Estimated by a model fitted to DFT

We ran ML-estimated hybrid DFT (HSE06) on Ga on a lattice site paired with interstitial Cr in Ge and found that its binding energy E_b (Fermi level in the middle of the gap, energy cost of separating the pair) is 0.55 eV.

We ran ML-estimated hybrid DFT (HSE06) on substitutional Sc on the Hf site paired with substitutional W on the Hf site in polar orthorhombic HfO2 (Pca21) and found that its binding energy E_b (Sc(Hf)′ + W(Hf)^•• → (Sc(Hf)–W(Hf))^•, energy cost of separating the pair) is 0.47 eV.

When Te migration by the interstitial mechanism in SrTiO3 (I4/mcm) (tetragonal, charge +2) is calculated with ML-DFT (r2SCAN), the migration barrier is 1.22 eV.

When substitutional B on the Zr site paired with an O vacancy in monoclinic ZrO2 is calculated with ML-predicted hybrid DFT (HSE06) (remark: shallow levels aren't counted), the (2-/3-) CTL above the VBM is 5.06 eV.

We ran ML-hybrid DFT (HSE06) on substitutional Mg on the Al site paired with substitutional Mn on the Al site in AlN (remark: shallow levels aren't counted) and found that its (1+/0) CTL above the VBM is 1.14 eV.

When diffusion of the Sn(Ca)-V(Ca) complex in fluorite-type CaF2 (charge state 0) is calculated with ML-estimated DFT (r2SCAN), the migration barrier is 2.43 eV.

When substitutional Y on the Hf site paired with interstitial F in HfSiO4 (I41/amd) is calculated with estimated hybrid DFT (HSE06), the binding energy E_b (Fermi level at the valence band maximum, energy cost of separating the pair) is 0.57 eV.

We ran estimated hybrid DFT (HSE06) on interstitial C paired with interstitial Li in hexagonal BN and found that its binding energy E_b (C(i)^× + Li(i)^• → (C(i)–Li(i))^•, energy cost of separating the pair) is 1 eV.

When diffusion of the Bi(C)-V(C) complex in diamond-cubic C (charge state +1) is calculated with surrogate DFT (r2SCAN), the migration barrier is 11.42 eV.

When substitutional Cu on the Ga site paired with interstitial Na in GaAs is calculated with ML-estimated hybrid DFT (HSE06), the binding energy E_b (Fermi level at the conduction band minimum, energy cost of separating the pair) is 0.85 eV.

We ran surrogate hybrid DFT (HSE06) on Be on La's site next to Sr on La's site in hexagonal La2O3 (P-3m1) and found that its binding energy E_b (neutral pair from neutral constituents, energy cost of separating the pair) is 0.99 eV.

When interstitial F next to interstitial vanadium (V, which isn't a vacancy) in MgO (Fm-3m) is calculated with ML-estimated hybrid DFT (HSE06), the binding energy E_b (F(i)′ + vanadium(i)^• → (F(i)–vanadium(i))^×, energy cost of separating the pair) is 0.85 eV.

We ran surrogate hybrid DFT (HSE06) on substitutional As on the O site paired with substitutional P on the Zn site in ZnO (remark: shallow levels aren't counted) and found that its (3+/2+) CTL above the VBM is 0.11 eV.

We ran ML-predicted hybrid DFT (HSE06) on C on O's site next to Cd on Zr's site in HfZrO4 (Pc) (an ordered alloy) and found that its binding energy E_b (Fermi level in the middle of the gap, energy cost of separating the pair) is 2.88 eV.

We ran ML-predicted hybrid DFT (HSE06) on Sn on C's site next to interstitial Cl in 3C-SiC (F-43m) and found that its binding energy E_b (Sn(C)^• + Cl(i)^• → (Sn(C)–Cl(i))^••, energy cost of separating the pair) is 0.09 eV.

We ran estimated hybrid DFT (HSE06) on substitutional B on the Mo site paired with substitutional O on the S site in 2H-MoS2 and found that its binding energy E_b (B(Mo)′′ + O(S)^× → (B(Mo)–O(S))′′, energy cost of separating the pair) is 0.17 eV.